According to ML-r2SCAN meta-GGA, hexagonal Pd₃In (P6₃/mmc, no. 194) has an imaginary part of the dielectric constant due to interband transitions at 1.5 eV of 29.3.
At the ML-r2SCAN meta-GGA level, trigonal Zr₅TiNb₂In₁₁Au₂ (P3̄m1, no. 164) shows an imaginary part of the dielectric constant due to interband transitions at 1.5 eV of 25.7.
At the ML-r2SCAN meta-GGA level, tetragonal CaV₅Ru₄ (P4/mmm, no. 123) shows an imaginary part of the dielectric constant due to interband transitions at 1.5 eV of 36.1.
According to ML-r2SCAN meta-GGA, tetragonal Sr₂PdCu₃Sb₄ (P4̄m2, no. 115) has an imaginary part of the dielectric constant due to interband transitions at 1.5 eV of 7.2.
According to ML-r2SCAN meta-GGA, Ag5Au2Zn (P-31m) has an imaginary part of the dielectric constant due to interband transitions at 1.5 eV of 6.3.
At the ML-r2SCAN meta-GGA level, tetragonal BaGaAuV (P4/nmm, no. 129) shows an imaginary part of the dielectric constant due to interband transitions at 1.5 eV of 18.8.
According to ML-r2SCAN meta-GGA, tetragonal MgRhGa₂ (I4̄m2, no. 119) has an imaginary part of the dielectric constant due to interband transitions at 1.5 eV of 22.5.
According to ML-r2SCAN meta-GGA, monoclinic Zr₆BN₅ (C2/m, no. 12) has an imaginary part of the dielectric constant due to interband transitions at 1.5 eV of 9.5.
At the ML-r2SCAN meta-GGA level, Pt9ZnIn2 (P4/mmm) shows an imaginary part of the dielectric constant due to interband transitions at 1.5 eV of 27.8.
According to ML-r2SCAN meta-GGA, orthorhombic Ta₃W (Cmmm, no. 65) has an imaginary part of the dielectric constant due to interband transitions at 1.5 eV of 11.1.
According to ML-r2SCAN+rVV10, BaAc5Sb2Te4 (P4/mmm) has an imaginary part of the dielectric constant due to interband transitions at 1.5 eV of 1.24.
According to ML-r2SCAN meta-GGA, monoclinic La₄Rh₂Ag₅ (P2/m, no. 10) has an imaginary part of the dielectric constant due to interband transitions at 1.5 eV of 21.3.
According to ML-r2SCAN meta-GGA, tetragonal Sc₃VNi₁₂ (P4/mmm, no. 123) has an imaginary part of the dielectric constant due to interband transitions at 1.5 eV of 49.1.
At the ML-r2SCAN meta-GGA level, monoclinic Gd₂AlRh₂ (C2/c, no. 15) shows an imaginary part of the dielectric constant due to interband transitions at 1.5 eV of 24.0.
According to ML-r2SCAN meta-GGA, orthorhombic Sc₁₄Cd₂Ag₆Rh (Cmmm, no. 65) has an imaginary part of the dielectric constant due to interband transitions at 1.5 eV of 20.2.
At the ML-r2SCAN meta-GGA level, tetragonal Sc₃Rh₂In (P4/mmm, no. 123) shows an imaginary part of the dielectric constant due to interband transitions at 1.5 eV of 20.0.
At the ML-r2SCAN meta-GGA level, La2RuNi (P21/m) shows an imaginary part of the dielectric constant due to interband transitions at 1.5 eV of 35.6.
At the ML-r2SCAN meta-GGA level, Sr2IrPt3Al4 (P-4m2) shows an imaginary part of the dielectric constant due to interband transitions at 1.5 eV of 24.7.
According to ML-r2SCAN meta-GGA, cubic Eu₂Al₃Ga₃Co₁₃Ge₃ (F4̄3m, no. 216) has an imaginary part of the dielectric constant due to interband transitions at 1.5 eV of 25.9.
At the ML-r2SCAN meta-GGA level, Sr2Se2Cu15 (R-3m) shows an imaginary part of the dielectric constant due to interband transitions at 1.5 eV of 18.5.
According to ML-r2SCAN meta-GGA, IrSi4As2 (Cm) has an imaginary part of the dielectric constant due to interband transitions at 1.5 eV of 6.4.
According to ML-r2SCAN+rVV10, tetragonal Cu₃SiTe₄ (I4̄2m, no. 121) has an imaginary part of the dielectric constant due to interband transitions at 1.5 eV of 2.96.
At the ML-r2SCAN meta-GGA level, orthorhombic Zr₆Pt₅Ga (Immm, no. 71) shows an imaginary part of the dielectric constant due to interband transitions at 1.5 eV of 22.2.
According to ML-r2SCAN meta-GGA, tetragonal LaNiZnN (P4/nmm, no. 129) has an imaginary part of the dielectric constant due to interband transitions at 1.5 eV of 17.9.